According to ML-DFT-PBEsol, a (110) slab of TiO(NO₃)₂ (#36) has an IP of 8.25 eV.

According to ML-r2SCAN+rVV10, a (100) slab of CdSeS₃ (#62) has an IP of 5.89 eV.

At the ML-DFT-r2SCAN level, a (011̄8) slab of WAs₂Te₂ (#160) shows an IP of 4.81 eV.

According to ML-DFT-r2SCAN, a (010) slab of CsTlBiF₆ (#14) has an IP of 6.62 eV.

At the ML-DFT-r2SCAN level, a (110) slab of BeCaO₂ (#123) shows an IP of 4.60 eV.

At the ML-r2SCAN+rVV10 level, the (010) surface of Ba2GeSb2 (Ibam) shows an IP of 3.07 eV.

According to ML-r2SCAN+rVV10, a (100) slab of C₉H₁₆O₃ (#4) has an IP of 5.47 eV.

According to ML-DFT-r2SCAN, the (11-1) surface of RbLi2Ga2(BO3)3 (P2/c) has an IP of 5.79 eV.

According to ML-DFT-r2SCAN, a (101̄2) slab of YAlSeO₆ (#163) has an IP of 6.79 eV.

According to ML-DFT-r2SCAN, a (101) slab of Y₂BaS₄ (#62) has an IP of 5.45 eV.

At the ML-r2SCAN+rVV10 level, the (10-1) surface of Ba2Ac4Zn2Te5S5 (P2/c) shows an IP of 4.88 eV.

According to ML-DFT-r2SCAN, the (11-20) surface of Bi3InSe6 (R-3) has an IP of 5.34 eV.

At the ML-DFT-r2SCAN level, a (301̄) slab of ScBe₄C₂N (#11) shows an IP of 3.57 eV.

At the ML-DFT-r2SCAN level, a (100) slab of C₈H₄F₄O (#14) shows an IP of 5.95 eV.

According to ML-DFT-r2SCAN, a (130) slab of CsBeScSe₃ (#63) has an IP of 4.89 eV.

At the ML-DFT-r2SCAN level, the (011) surface of CaYBO4 (Pnma) shows an IP of 5.20 eV.

At the ML-DFT-r2SCAN level, a (0001) slab of Hf₇TeO₁₆ (#147) shows an IP of 6.04 eV.

According to ML-DFT-r2SCAN, the (11-26) surface of CdSnO3 (R-3) has an IP of 6.65 eV.

According to ML-DFT-r2SCAN, the (11-1) surface of La2TiNbO3N3 (P21) has an IP of 4.80 eV.

According to ML-r2SCAN+rVV10, a (110) slab of BaAgNaSiSe₄ (#82) has an IP of 4.15 eV.

According to ML-DFT-r2SCAN, a (114) slab of Ba₃Br₂F₄ (#139) has an IP of 6.21 eV.

According to ML-DFT-r2SCAN, a (202̄1) slab of LiGaSi₅As₆ (#157) has an IP of 4.88 eV.

According to ML-DFT-r2SCAN, the (21-31) surface of Pt3SeO6 (R-3) has an IP of 5.53 eV.

At the ML-DFT-r2SCAN level, a (110) slab of CaPb₃Se₄ (#65) shows an IP of 4.50 eV.

According to ML-r2SCAN+rVV10, a (010) slab of Ca₄SeTe₃ (#12) has an IP of 4.80 eV.

At the ML-r2SCAN+rVV10 level, a (010) slab of Na₂Si₃BiAsS₉ (#34) shows an IP of 5.91 eV.

According to ML-r2SCAN+rVV10, a (101) slab of Ge₁₁Te₆As₆Se₃S₁₄ (#4) has an IP of 5.44 eV.

At the ML-r2SCAN+rVV10 level, a (100) slab of NaBiSe₂ (#227) shows an IP of 5.05 eV.

According to ML-DFT-r2SCAN, a (010) slab of PbB₂S₄ (#56) has an IP of 5.63 eV.

At the ML-r2SCAN+rVV10 level, a (112̄0) slab of Cu₃NbTe₃S (#160) shows an IP of 4.67 eV.

According to ML-DFT-r2SCAN, a (201) slab of Li₄Sr₂BaSi₂N₆ (#12) has an IP of 2.22 eV.

At the ML-DFT-r2SCAN level, the (01-1) surface of LiIn2Si3C3N2 (P-1) shows an IP of 3.93 eV.